Rough figures, taken from calculations and perturbed at random

monoclinic HfO2 in P21/c, W_Hf substitutional defect adjacent to one Zr atom in place of a host Hf atom; approximate HSE06; fixed-charge binding energy (q = +1): 0 eV
α-Al2O3 in R-3c, complex of calcium at an aluminum site and fluorine on the oxygen site; approximate HSE06; binding energy (positive if they attract) (Ca_Al(0) + F_O(+1) → Ca_Al–F_O(+1)): 0.89 eV
β-Ga2O3, Ca on Ga's site next to Ti on Ga's site; approximate HSE06 (remark: at or just beyond a band edge in HSE06); ε(0/-1) measured down from the conduction band edge: -0.49 eV
zinc-blende InP, complex of substitutional Be on the In sublattice and P replacing an In atom; approximate HSE06; binding energy (positive if they attract) (Be_In(-1) + P_In(+1) → Be_In–P_In(0)): 0.29 eV
diamond cubic Si, single C atom replacing Si paired with an interstitial H atom at nearest-neighbour distance; approximate HSE06; transition level above valence band (0/-1): 0.87 eV
InGaZnO4 in P2/m, vacancy on the Ga site beside an Al atom occupying a Ga site, an ordered alloy; approximate HSE06 (remark: the host may rearrange around Al_Ga–v_Ga(0); Al_Ga–v_Ga can rearrange into a lower defect; the host may rearrange around v_Ga(0); v_Ga can rearrange into a lower defect); association energy for Al_Ga(0) + v_Ga(0) → Al_Ga–v_Ga(0): -0.37 eV
AlAs, interstitially diffusing Fe in charge state 0, zinc-blende, unpaired electrons: 2; approximate r2SCAN; diffusion barrier (in all three dimensions): 0.73 eV
C in Fd-3m, Be_C-O_C pair; approximate HSE06; binding energy, neutral complex from neutral partners: 6.04 eV
zinc-blende CdTe in F-43m, nearest-neighbor pair of arsenic in place of one tellurium atom and arsenic on the tellurium site; approximate HSE06 (remark: a lower state of As_Te–As_Te(+1) may be missing); ε(+2/+1) referenced to the valence band edge: 0.4 eV
molybdenite (MoS2) in P63/mmc, F occupying one S site paired with F substituting for S at nearest-neighbour distance; approximate HSE06 (remark: F_S–F_S(+2) has its parts in two layers); binding energy (positive if they attract) (F_S(+1) + F_S(+1) → F_S–F_S(+2)): -0.34 eV
MgO, substitutional N on the O sublattice diffusing with a O vacancy carrying total charge -1, rock-salt; approximate r2SCAN; long-range migration barrier (in all three dimensions): 4.8 eV
wurtzite AlN in P63mc, complex of S at a site normally held by N and the S_N substitutional defect at nearest-neighbour separation; approximate HSE06; complex binding energy for total charge -1: 0.21 eV
zinc-blende GaAs in F-43m, N-on-As substitution in the first coordination shell of As at a site normally held by Ga; approximate HSE06; binding energy (positive if they attract) (Fermi level at the conduction band's bottom): 0.86 eV
alpha-quartz SiO2 in P3221, zirconium on the silicon site paired with an extra, interstitial sodium atom; approximate HSE06; pair binding energy for a Fermi level at mid-gap: 0.25 eV
HfZrO4 in Pc, substitutional La on the Zr sublattice paired with an O vacancy, an ordered alloy; approximate HSE06; +1/0 level, VBM-referenced: 3.62 eV
BeO in P63mc, +2 state of interstitial Ta, wurtzite, unpaired electrons: 1; approximate HSE06; rate-limiting migration barrier (within the (0 0 1) plane): 2.04 eV
LiTaO3, interstitially diffusing F with charge +1, rhombohedral; approximate HSE06 (remark: The r2SCAN search in 80 sites also met a path whose top is at only about 2.2 eV; At the highest saddle the closed shell isn't the lowest electronic state); rate-limiting migration barrier (in all three dimensions): 3.08 eV
hexagonal BN, Si_B-V_B pair; approximate HSE06; ε(0/-1) referenced to the valence band edge: 3.02 eV
rhombohedral YOF, Fe_Y + V_Y complex with charge -3, unpaired electrons: 5; approximate r2SCAN; hopping barrier for long-range diffusion (within the (0 0 1) plane): 3.42 eV
4H-SiC in P63mc, Ge on Si's site next to Sc on Si's site; approximate HSE06 (remark: at or just beyond a band edge in HSE06); +1/0 thermodynamic level (from VBM): -0.06 eV
CaF2 in Fm-3m, Cu migration by the vacancy mechanism, fluorite-type, on Ca's site, paired with a vacancy of Ca, charge -2, unpaired electrons: 1; approximate r2SCAN; migration barrier (in all three dimensions): 1.6 eV
alpha-quartz GeO2 in P3121, Hf_Ge-Y_Ge pair; approximate HSE06 (remark: Hf_Ge–Y_Ge(0) is lower with its parts further apart; Hf_Ge–Y_Ge(-1) is lower with its parts further apart); transition level above valence band (0/-1): 2.49 eV
ZnO in P63mc, mobile interstitial In in charge state +3, wurtzite; approximate r2SCAN (remark: r2SCAN's barrier changed by +0.34 eV from the smaller supercell to the larger, so it may not be converged in the cell's size); migration enthalpy (within the (0 0 1) plane): 1.04 eV
zinc-blende GaSb, interstitial H and the V_Sb defect side by side; approximate HSE06 (remark: v_Sb–H_i(-1) can rearrange into a lower defect; v_Sb–H_i can rearrange into a lower defect); 0/-1 charge-state transition energy above the VBM: 0.49 eV